Machine-learning estimates, not calculations

Formula	Theory	Work of separation [J/m²]
cubic CoSi (110) grown on cubic AcH$_{2}$ (110)	ML-r2SCAN+rVV10	2